Machine-learning estimates, not calculations

ML-predicted HSE06 gives S substituting for C directly beside N substituting for C in 3C-SiC in F-43m a complex binding energy for total charge +1 of -0.11 eV.

estimated HSE06 predicts that an interstitial F atom with Be at a site normally held by Zn as its nearest neighbour in wurtzite ZnO has a charge-neutral pair binding energy of 0.66 eV.